ML-r²SCAN+rVV10 with HSE06 band edges gives a Cr2AlC (0001) contact on Li2S (111) (remark: this method failed a lab check) an n-type Schottky barrier of 0.8 eV.

ML-r²SCAN+rVV10 with HSE06 band edges predicts that Immm Nb3B4(001) on Pca21 ZrO2(100) (remark: this method failed a lab check) has an n-type Schottky barrier of 1.4 eV.

ML-r²SCAN+rVV10 with HSE06 band edges gives Im-3m W(110) on I4/mmm Sr4P2O(001), fit 3 (remark: this method failed a lab check) an n-type Schottky barrier of 0.0 eV.

ML-r²SCAN+rVV10 with HSE06 band edges predicts that P63/mmc Ti2GaC(10-10) on I-42d CuPN2(100) (remark: this method failed a lab check) has an n-type Schottky barrier of 2.0 eV.

ML-r²SCAN+rVV10 with HSE06 band edges predicts that a RuO2 (100) contact on YCuO2 (10-10) (remark: this method failed a lab check) has an n-type Schottky barrier of 2.9 eV.

ML-r²SCAN+rVV10 with HSE06 band edges predicts that a Pt (110) contact on GdVO4 (110) (remark: this method failed a lab check; 4f levels left out) has an n-type Schottky barrier of 0.9 eV.

ML-r²SCAN+rVV10 with HSE06 band edges predicts that P-3m1 Ni2In3(10-10) on Pnma InSbS3(001) (remark: this method failed a lab check) has an n-type Schottky barrier of 0.4 eV.

ML-r²SCAN+rVV10 with HSE06 band edges gives an Al (111) contact on MgGeAs2 (110), coincidence cell 2 (remark: this method failed a lab check) an n-type Schottky barrier of 0.7 eV.

ML-r²SCAN+rVV10 with HSE06 band edges predicts that P21/m HfTe3(10-1) on Pnma Mg2SiO4(010) (remark: this method failed a lab check) has an n-type Schottky barrier of 3.4 eV.

ML-r²SCAN+rVV10 with HSE06 band edges gives an Ir (100) contact on Y2O3 (110) (remark: this method failed a lab check) an n-type Schottky barrier of 2.5 eV.

ML-r²SCAN+rVV10 with HSE06 band edges predicts that Fm-3m ZrN(100) on I-42m Zr3GeO8(001) (remark: this method failed a lab check) has an n-type Schottky barrier of 1.2 eV.

ML-r²SCAN+rVV10 with HSE06 band edges predicts that a Nb3Ge (100) contact on BiOCl (001) (remark: this method failed a lab check) has an n-type Schottky barrier of -0.3 eV.

ML-r²SCAN+rVV10 with HSE06 band edges predicts that a Ti5Se4 (100) contact on Cs2ZrCl6 (100) (remark: this method failed a lab check) has an n-type Schottky barrier of 1.1 eV.

ML-r²SCAN+rVV10 with HSE06 band edges gives a TaSi2 (10-10) contact on cubic CdSe (100) (remark: this method failed a lab check) an n-type Schottky barrier of 0.1 eV.

ML-r²SCAN+rVV10 with HSE06 band edges gives a Cu (111) contact on RbLaS2 (10-14), coincidence cell 2 (remark: this method failed a lab check) an n-type Schottky barrier of 0.9 eV.

ML-r²SCAN+rVV10 with HSE06 band edges gives a Ba2Nb5O9 (001) contact on SrBi2Ta2O9 (100) (remark: this method failed a lab check) an n-type Schottky barrier of 0.5 eV.